Values estimated by a neural network for materials that may not exist (not simulated directly).

Task: estimate the ML-r2SCAN+rVV10 result for amorphous 51Li2O-49In2O3 (mol%) (remark: a learned potential made the glass).
Answer: Young's modulus E 91 GPa

Q: What does ML-r2SCAN on a learned potential's paths give for Ag vacancy migration in AgTmSe2 (I-42d, #122) (ion charge: 1, path: the easiest)?
A: The E_mig is 0.4 eV.

Task: estimate the ML-DD-RSH-CAM result for the point defect Va_S in La3Y3AlInS12 (Cmc2_1, #36) (remark: further charges may be stable).
Answer: (+1/0) thermodynamic transition level above the valence band edge 2.7 eV

Task: estimate the ML-RPBE result for LiNa2Ni2(110) surface (P4/mbm, #127).
Answer: RPBE-calculated hydrogen adsorption energy ΔE_H* -0.5 eV

Task: estimate the ML-DFT (r2SCAN) result for Ca2ZnSe3 (Pnma, #62) (remark: without LO-TO splitting).
Answer: highest phonon wavenumber at q = 0 (without LO–TO splitting) 256 cm-1

Q: What does an ML model of a learned potential give for amorphous 51.2MgO-25La2O3-23.8SiO2 (mol%)?
A: The density is 4.6 g/cm³.

Task: estimate the ML-DFT (r2SCAN) result for a W3Cr electrode on a-ZrO2 (remark: a learned potential made the glass; this method failed a lab check).
Answer: effective work function (EWF) 4.0 eV

Q: What does ML-DFT (r2SCAN) give for amorphous Zr42Y48Ga10 (remark: a learned potential made the glass; the modulus is about 15% above a fully relaxed glass's)?
A: The Young's modulus E is 50 GPa.

Task: estimate the ML-DFT (r2SCAN) result for RbK2SmV2O8 (P-3m1, #164) (remark: 4f levels left out).
Answer: predicted energy gap 3.9 eV

Q: What does ML-r2SCAN+rVV10 with HSE06 band edges give for As on Se's site in PbSe2 (Pa-3) (remark: further charges may be stable)?
A: The (0/-1) thermodynamic transition level above the valence band edge is 0.0 eV.

Task: estimate the ML-DFT (r2SCAN) result for an isolated Ru impurity in zinc (Zn) (Fm-3m, #225).
Answer: solution energy relative to the elemental solute -0.1 eV

Q: What does ML-r2SCAN+rVV10 give for K8PbInTe6 (I4/m, #87)?
A: The heat of formation is -1.1 eV atom⁻¹.

Q: What does ML-r2SCAN on a learned potential's paths give for Y migration by the vacancy mechanism in Y15In3As2P4 (Cmmm) (path: the easiest)?
A: The E_mig is 1.1 eV.

Task: estimate the ML-r2SCAN+rVV10 result for Y4CoAl3W4O24 (P1, #1).
Answer: electron effective mass m* 6 m₀

Q: What does ML-r2SCAN+rVV10 give for In24WP7Bi24 (Cm, #8)?
A: The bulk modulus K is 38 GPa.

Q: What does ML-DFT (r2SCAN) give for K2SrSO4 (P-62m)?
A: The bulk modulus K is 45 GPa.

Task: estimate the ML-DFT (r2SCAN) result for TiMnSn(10-14) surface (P6_3/mmc, #194).
Answer: electron work function 4.2 eV

Task: estimate the ML-DFT (r2SCAN) result for Au4Sb3Sn4 (Immm).
Answer: bulk modulus K 75 GPa

Q: What does ML-HSE06 + SOC give for In0.5625Al0.4375As/In0.875Ga0.125As on InP(001) (remark: this method failed a lab check)?
A: The valence band offset of In0.5625Al0.4375As with respect to In0.875Ga0.125As is -0.3 eV.

Task: estimate the ML-r2SCAN+rVV10 result for an isolated Nb impurity in tin (Sn) (C2/m, #12).
Answer: solution energy relative to the elemental solute 1.9 eV

Q: What does ML-DFT (r2SCAN) give for the point defect Va_Cu^{×} in Nb2Cu2B (P4/m, #83) (Cu-rich conditions)?
A: The formation energy E_f is 1.6 eV.

Q: What does ML-DFT (r2SCAN) give for LiAlGeSe2S2 (P6_3, #173)?
A: The static dielectric constant ε0 is 7.

Task: estimate the ML-hybrid DFT (HSE06) result for amorphous S53Y47 oxynitride with 35% N (remark: a learned potential made the glass).
Answer: predicted gap with tail states 4.1 eV

Task: estimate the ML-DFT (r2SCAN) result for melilite-type Dy2Be2GeO7.
Answer: heat of formation -3.1 eV atom⁻¹

Q: What does ML-r2SCAN+rVV10 give for amorphous Mg0.69Ca0.31O0.381N0.413 (remark: a learned potential made the glass)?
A: The density is 2.8 g/cm³.

Q: What does ML-HSE06 + SOC give for AlAs/In0.375Al0.625Sb, pseudomorphic on InP(110) (remark: this method failed a lab check)?
A: The conduction band offset of In0.375Al0.625Sb with respect to AlAs is 0.0 eV.

Task: estimate the ML-r2SCAN+rVV10 result for Bi8Te5Au3 (Pm-3m, #221).
Answer: bulk modulus K 64 GPa

Q: What does ML-DFT (r2SCAN) give for amorphous 58.7La2O3-41.3SrO (mol%) (remark: a learned potential made the glass)?
A: The ε(0) is 22.

Q: What does ML-DFT (r2SCAN) give for ZrPo2TeSe2 (P1, #1)?
A: The r2SCAN electronic dielectric constant is 16.

Task: estimate the ML-HSE06 + SOC result for In0.1875Al0.625Ga0.1875N/In0.3125Al0.6875N, pseudomorphic on Al0.5Ga0.5N(0001) (remark: this method failed a lab check).
Answer: valence band offset of In0.1875Al0.625Ga0.1875N with respect to In0.3125Al0.6875N -0.2 eV

Task: estimate the ML model of the study of a defect (r2SCAN+rVV10, against HSE06's band edges) result for the point defect Cu_i in NaCdZnAlS4 (I-4, #82) (remark: further charges may be stable).
Answer: defect formation energy (DFE) with EF at the center of the band gap, under defect-favoring growth conditions 1.0 eV

Q: What does ML-DFT (r2SCAN) give for amorphous Sb84Ta16 oxynitride with 20% N (remark: a learned potential made the glass)?
A: The predicted gap with tail states is 2.3 eV.